Values estimated by a neural network for materials that may not exist (not calculations)

Calculations on SmIr<sub>2</sub> (space group #129) with ML-r2SCAN+rVV10 yield a plasma energy ħω_p of 2.6 eV.

With ML-DFT (r2SCAN), we obtain for Th<sub>2</sub>V<sub>21</sub>Ge<sub>7</sub>As<sub>7</sub>Ru<sub>28</sub>Rh<sub>12</sub> (space group #156) a plasma energy ħω_p of 1.8 eV.

With ML-DFT (r2SCAN), we obtain for Y<sub>6</sub>Sc<sub>5</sub>In<sub>2</sub>GaCu<sub>4</sub> (space group #123) a plasma energy ħω_p of 2.3 eV.

Calculations on Zr3Zn7Cu8Ru16 (space group C2/c) with ML-DFT (r2SCAN) yield a plasma energy ħω_p of 2.7 eV.

With ML-DFT (r2SCAN), we obtain for Mg<sub>2</sub>Ir<sub>2</sub>Sn (space group #15) a plasma energy ħω_p of 1.9 eV.

Calculations on Sr<sub>4</sub>Ca<sub>2</sub>Ga<sub>3</sub>Sn<sub>3</sub> (space group #8) with ML-DFT (r2SCAN) yield a plasma energy ħω_p of 1.9 eV.

Calculations on La22Co6NiIr5Ru3 (space group R3) with ML-DFT (r2SCAN) yield a plasma energy ħω_p of 1.8 eV.

With ML-r2SCAN+rVV10, we obtain for Ba<sub>2</sub>InSnTe<sub>5</sub> (space group #36) a plasma energy ħω_p of 1.6 eV.

Calculations on Al<sub>3</sub>FeGe<sub>3</sub>Ru<sub>2</sub> (space group #118) with ML-DFT (r2SCAN) yield a plasma energy ħω_p of 2.1 eV.

Calculations on Y3Zn5Cu8Si3Au2 (space group P-6m2) with ML-r2SCAN, from the Fermi surface yield a mean intraband plasma frequency of 4.5 eV.

Calculations on Y<sub>2</sub>CoCuC (space group #123) with ML-DFT (r2SCAN) yield a plasma energy ħω_p of 3.0 eV.

With ML-DFT (r2SCAN), we obtain for SrPd<sub>2</sub>Sn (space group #194) a plasma energy ħω_p of 5.8 eV.

Calculations on YZrNiPt (space group #216) with ML-DFT (r2SCAN) yield a plasma energy ħω_p of 5.1 eV.

With ML-DFT (r2SCAN), we obtain for InAu2 (space group I4/mmm) a plasma energy ħω_p of 8.1 eV.

Calculations on Tm5In9Ga6 (space group Pm-3m) with ML-DFT (r2SCAN) yield a plasma energy ħω_p of 4.4 eV.

With ML-DFT (r2SCAN), we obtain for YHfAl<sub>2</sub>In<sub>2</sub> (space group #160) a plasma energy ħω_p of 3.7 eV.